# Values estimated by a neural network for materials that may not exist

ML-r2SCAN+rVV10 run on TiN(100) [Fm-3m]/MgP2(101) [Pnnm] (remark: this method failed a lab check) finished: ideal work of separation = 0.90 J m⁻²
ML-DFT (r2SCAN) run on Ca12Mg3BaTe16(211) surface in I-43m finished: surface energy = 0.52 J m⁻²